Machine-learning estimates, not calculations

1. ordered Hf0.5Zr0.5O2 (Pc, monoclinic), P substituting for O paired with Sr substituting for Hf, ordered alloy structure: ML-estimated hybrid DFT (HSE06) (remark: shallow levels aren't counted) trap level Et − Ev (5+/3+) 1.68 eV
2. beta-Si3N4, S substituting for N paired with interstitial Fe: surrogate hybrid DFT (HSE06) (remark: shallow levels aren't counted) trap level Et − Ev (2-/3-) 5.59 eV
3. 4H-SiC, S substituting for C paired with S substituting for C: surrogate hybrid DFT (HSE06) (remark: shallow levels aren't counted) trap level Et − Ev (+/0) 2.82 eV
4. rutile GeO2 (P42/mnm, tetragonal), Li substituting for Ge paired with interstitial vanadium: ML-estimated hybrid DFT (HSE06) (remark: shallow levels aren't counted) trap level Et − Ev (2+/+) 0.33 eV
5. bixbyite Sc2O3, Mg substituting for Sc paired with S substituting for O: ML-hybrid DFT (HSE06) (remark: shallow levels aren't counted) trap level Et − Ev (+/-) 2.32 eV
6. alpha-Al2O3 (R-3c), La on Al's site next to interstitial Na: surrogate hybrid DFT (HSE06) (remark: shallow levels aren't counted) trap level Et − Ev (+/-) 7.43 eV
7. monoclinic HfO2 (P21/c, monoclinic), La substituting for Hf paired with P substituting for O: surrogate hybrid DFT (HSE06) (remark: shallow levels aren't counted) trap level Et − Ev (4+/2+) 2.12 eV
8. 2H-WSe2, Ca substituting for W paired with interstitial Cu: ML-predicted hybrid DFT (HSE06) (remark: shallow levels aren't counted) trap level Et − Ev (+/0) 0.06 eV
9. 2H-WS2 (P63/mmc, hexagonal), Sn substituting for W paired with Zr substituting for W: ML-predicted hybrid DFT (HSE06) (remark: shallow levels aren't counted) trap level Et − Ev (2-/3-) 1.26 eV
10. sinoite (Si2N2O), B substituting for Si paired with In substituting for Si: surrogate hybrid DFT (HSE06) (remark: shallow levels aren't counted) trap level Et − Ev (+/0) 0.32 eV
11. 2H-MoS2 (P63/mmc, hexagonal), Mn substituting for Mo paired with P substituting for S: surrogate hybrid DFT (HSE06) (remark: shallow levels aren't counted) trap level Et − Ev (0/-) 0.99 eV
12. β-Ga2O3 (C2/m, monoclinic), Fe substituting for Ga paired with Mo substituting for Ga: ML-predicted hybrid DFT (HSE06) (remark: shallow levels aren't counted) trap level Et − Ev (+/0) 3.05 eV
13. diamond cubic Si (Fd-3m), interstitial N next to interstitial Ni: surrogate hybrid DFT (HSE06) (remark: shallow levels aren't counted) trap level Et − Ev (+/0) 0.5 eV
14. 2H-AlN, As substituting for Al paired with Zr substituting for Al: surrogate hybrid DFT (HSE06) (remark: shallow levels aren't counted) trap level Et − Ev (3+/+) 2.39 eV
15. alpha-SnO (P4/nmm, tetragonal), Al substituting for Sn paired with Ge substituting for Sn: estimated hybrid DFT (HSE06) (remark: shallow levels aren't counted) trap level Et − Ev (+/0) 0.29 eV
16. rutile SnO2 (P42/mnm), Sr on Sn's site next to interstitial F: ML-predicted hybrid DFT (HSE06) (remark: shallow levels aren't counted) trap level Et − Ev (+/0) 0.38 eV
17. zinc-blende GaP (F-43m, cubic), C substituting for P paired with a Ga monovacancy: ML-predicted hybrid DFT (HSE06) (remark: shallow levels aren't counted) trap level Et − Ev (3-/4-) 2.11 eV
18. monoclinic ZrO2 (P21/c), Ca on Zr's site next to Se on O's site: ML-predicted hybrid DFT (HSE06) (remark: shallow levels aren't counted) trap level Et − Ev (4+/2+) 0.67 eV
19. fluorite CaF2, Cu substituting for Ca paired with interstitial H: ML-estimated hybrid DFT (HSE06) (remark: shallow levels aren't counted) trap level Et − Ev (+/0) 2.87 eV
20. A-La2O3, C substituting for O paired with an O self-interstitial: surrogate hybrid DFT (HSE06) (remark: shallow levels aren't counted) trap level Et − Ev (2-/4-) 4.02 eV
21. α-quartz SiO2 (P3221), C on O's site next to Sc on Si's site: surrogate hybrid DFT (HSE06) (remark: shallow levels aren't counted) trap level Et − Ev (-/2-) 5.6 eV
22. c-In2O3, Ta substituting for In paired with interstitial Fe: ML-hybrid DFT (HSE06) (remark: shallow levels aren't counted) trap level Et − Ev (4+/3+) 1.34 eV
23. zinc-blende GaAs (F-43m, cubic), Br substituting for As paired with In substituting for Ga: ML-estimated hybrid DFT (HSE06) (remark: shallow levels aren't counted) trap level Et − Ev (2+/0) 0.97 eV
24. rhombohedral perovskite LaAlO3, Ga substituting for O paired with interstitial Cu: ML-estimated hybrid DFT (HSE06) (remark: shallow levels aren't counted) trap level Et − Ev (7+/6+) 1.15 eV